Surrogate-model predictions

[ML-r2SCAN+rVV10] Ti(0001) bonded to wolframite-structured ZnWO4(010) (remark: this method failed a lab check: a work of adhesion's change between two substrates): ideal work of separation (W_sep) = 3.62 J/m^2
[ML-r2SCAN+rVV10] CaPtO3(011)/ScPtSb(100) interface: separation work = 2.33 J/m^2
[ML-r2SCAN+rVV10] Hf5Ge3(10-11)/TiTc(111) interface: separation work = 4.35 J/m^2
[ML-r2SCAN+rVV10] YH2(111)/Ta2AlC(0001) interface: separation work = 2.59 J/m^2